Estimates for ideal, clean interfaces

[estimated r2SCAN+rVV10] ZrPtGe(100) [Pnma] deposited on Ti(101̄1) [P6₃/mmc]: work of separation W_sep = 4.08 J/m2
[estimated r2SCAN+rVV10] Pbam Ru5Si3(110) on Fm-3m PbTe(110) (remark: this method failed a lab check: work of separation): work of separation W_sep = 1.92 J/m2
[estimated r2SCAN+rVV10] Nb₃Pt(111) [Pm3̄n] deposited on Tm(101̄1) [P6₃/mmc]: work of separation W_sep = 3.65 J/m2
[estimated r2SCAN+rVV10] P42/nmc Nb4O5(100) on F-43m HoAuSn(110) (remark: this method failed a lab check: work of separation): work of separation W_sep = 3.23 J/m2
[estimated r2SCAN+rVV10] Fm-3m ScS(100) on I-42m Zr3GeO8(001) (remark: this method failed a lab check: work of separation): work of separation W_sep = 1.84 J/m2
[estimated r2SCAN+rVV10] Mo₅Si₃(100) [I4/mcm] deposited on FeP₂(010) [Pnnm] (remark: this method failed a lab check: work of separation): work of separation W_sep = 3.35 J/m2
[estimated r2SCAN+rVV10] Fd-3m SrPd2(100) on P63mc PbI2(0001) (remark: this method failed a lab check: work of separation): work of separation W_sep = 0.75 J/m2
[estimated r2SCAN+rVV10] Gd₂BiO₂(101) [I4/mmm] deposited on Y₂Si₂O₇(010) [C2/m] (remark: this method failed a lab check: work of separation): work of separation W_sep = 1.87 J/m2
[estimated r2SCAN+rVV10] ThCl₄(100) [I4₁/amd] deposited on Cu₃NbS₄(110) [P4̄3m]: work of separation W_sep = 0.46 J/m2
[estimated r2SCAN+rVV10] Pm-3m TbZn(110) on Fm-3m Ag(111): work of separation W_sep = 2.17 J/m2
[estimated r2SCAN+rVV10] PtSn(101̄0) [P6₃/mmc] deposited on InGaP₂(100) [P4̄m2] [zincblende (110)] (remark: this method failed a lab check: work of separation): work of separation W_sep = 1.74 J/m2
[estimated r2SCAN+rVV10] Sr₂PdO₃(001) [Immm] deposited on Ta₃N₅(001) [Cmcm]: work of separation W_sep = 1.4 J/m2
[estimated r2SCAN+rVV10] P63/mmc V2GaC(0001) on Fm-3m Ag(111): work of separation W_sep = 3.56 J/m2
[estimated r2SCAN+rVV10] ZnGa₂O₄(100) [Fd3̄m] deposited on Li₃NbO₄(100) [I4̄3m]: work of separation W_sep = 1.07 J/m2
[estimated r2SCAN+rVV10] Mo(110) [Im3̄m] deposited on Li₃As(0001) [P6₃/mmc] (remark: this method failed a lab check: work of separation): work of separation W_sep = 1.54 J/m2
[estimated r2SCAN+rVV10] ScNiBi(110) [F4̄3m] deposited on AgGaTe₂(110) [I4̄2d]: work of separation W_sep = 1.62 J/m2
[estimated r2SCAN+rVV10] Ni₃P(110) [I4̄] deposited on HfPdSn(100) [F4̄3m] (remark: this method failed a lab check: work of separation): work of separation W_sep = 2.5 J/m2
[estimated r2SCAN+rVV10] MnAl(001) [P4/mmm] deposited on InSe(0001) [R3m] (remark: this method failed a lab check: work of separation): work of separation W_sep = 1.33 J/m2
[estimated r2SCAN+rVV10] Ho(0001) [P6₃/mmc] deposited on KYS₂(101̄4) [R3̄m] (remark: this method failed a lab check: work of separation): work of separation W_sep = 1.01 J/m2
[estimated r2SCAN+rVV10] VP(101̄0) [P6₃/mmc] deposited on CrO₂(100) [P4₂/mnm]: work of separation W_sep = 1.65 J/m2
[estimated r2SCAN+rVV10] ZrGe(001) [Pnma] deposited on Li₂Te(111) [Fm3̄m] (remark: this method failed a lab check: work of separation): work of separation W_sep = 0.81 J/m2
[estimated r2SCAN+rVV10] CoPt(101) [P4/mmm] deposited on NiSb₂(010) [Pnnm]: work of separation W_sep = 2.01 J/m2
[estimated r2SCAN+rVV10] Pnma LaAsTe(100) on P63mc BeO(10-10): work of separation W_sep = 0.8 J/m2
[estimated r2SCAN+rVV10] I41/a CaZnF4(001) on Pna21 ZnSiN2(010): work of separation W_sep = 2.33 J/m2